Approximate values: calculated results with some random noise added.

Next is interstitial tungsten (W_i) diffusion in disilicon dinitride oxide (Cmc21, orthorhombic, +2 charge state, unpaired electrons: 2) (remark: If the spin changes on the way, to 4 unpaired electrons, the barrier in r2SCAN could be as low as 0.76 eV; If the spin changes on the way, to 4 unpaired electrons, the barrier in HSE06 could be as low as 0.77 eV), where approximate HSE06 puts the migration energy along [0 0 1] at 0.83 eV.
Question: For Pd-doped hcp-Co at 800 K, what is the segregation energy at the most favorable site in approximate r²SCAN? Answer: -0.69 eV.
Within approximate HSE06, the (−2/−3) charge transition level above the VBM for a complex of the zinc vacancy and a substitutional lithium impurity at the zinc site (VZn–LiZn) in zinc-blende ZnSe (remark: Li_Zn–v_Zn can rearrange into a lower defect) comes to 1.4 eV.
With the approximate dielectric-dependent hybrid+SOC functional, the Ec(BiScO3) - Ec(LaInO3) for the LaInO3–BiScO3 heterointerface, pseudomorphic on BiScO3(001) (remark: this method failed a lab check: barrier for electrons) works out to about -1.0 eV.
Approximate HSE06 | As on Te's site next to a vacancy of Te in zinc-blende CdTe (F-43m) | complex binding energy (neutral defects, isolated defects minus complex) | 1.22 eV
Using approximate HSE06, we find that the migration energy along [0 0 1] for interstitial platinum (Pt_i) diffusion in germanium oxide (P3121, α-quartz, neutral) is about 0.53 eV.
Turning to C on Ge's site next to interstitial H in diamond-cubic Ge (Fd-3m), the approximate HSE06 complex binding energy (C_Ge^{0} + H_i^{0} -> (C_Ge–H_i)^{0}, isolated defects minus complex) amounts to 1.6 eV.
The table lists the approximate r²SCAN segregation energy per point defect for a (10-14) grain boundary in ruthenium doped substitutionally with sulfur at the site of small local atomic volume as about -2.1 eV.
For a (10-12) GB in ruthenium decorated with S in void 2 and missing its loosely packed Ru atom, in a supercell 2 times the size of the base cell, the segregation energy per point defect at the approximate LDA (VASP, on a learned potential's structure) level of theory is -2.0 eV.
The approximate r²SCAN prediction for the upper limit on E_mig for 3D diffusion of interstitial germanium (Ge_i) diffusion in hafnium zirconate (Pc, ordered ferroelectric, +4 charge state) is about 4.08 eV.
Checked the approximate r²SCAN+rVV10 with HSE06 band edges Ec(AgScO2) - Ec(ZnTe) for a rhombohedral AgScO2 (01-12)/cubic ZnTe (110) stack and got -0.4 eV.
Result for Os in the Mo matrix (T = 400 K), approximate r²SCAN level, grain boundary segregation free energy: -1.0 eV.
In this work, the lowest calculated energy vs. the NN pair (charge +2, separation 4.57 Å) for a complex of a substitutional indium impurity at the zinc site and a substitutional chlorine impurity at the oxygen site (InZn–ClO) in B4 zinc(II) oxide at the approximate r²SCAN level is about -0.53 eV.
At the approximate r²SCAN+rVV10 with HSE06 band edges level, the Schottky barrier Φp for a tetragonal Pt2Si (112) contact to cubic ZnSe (110) (remark: this method failed a lab check: a barrier's change between two metals on one substrate) is about 1.4 eV.
Note that the approximate r²SCAN (VASP, relaxed, k points: 4) segregation energy with respect to a bulk site for the a-Ti0.33Si0.67/Si interface (sample 4) with C in a cavity of the amorphous film (site 1, no adjacent atoms) is -0.05 eV.
